Estimated by a model fitted to DFT

Q: What does surrogate r2SCAN+rVV10 give for a film of Pm3̄m Cu₃Au (110) on Pnma GaO₂H (100) (remark: this method failed a lab check: work of separation)?
A: The work of separation is 0.7 J/m².

Task: estimate the surrogate r2SCAN+rVV10 result for R-3m CdCN2(01-12) on R-3m NaHoS2(10-14).
Answer: work of separation 0.5 J/m²

Task: estimate the surrogate r2SCAN+rVV10 result for a film of C2/m CuAl (001) on Fm3̄m Pt (110).
Answer: work of separation 5.2 J/m²

Task: estimate the surrogate r2SCAN+rVV10 result for a film of Fm3̄m PtIn₂ (111) on Fm3̄m Co₂MnGe (110).
Answer: work of separation 2.2 J/m²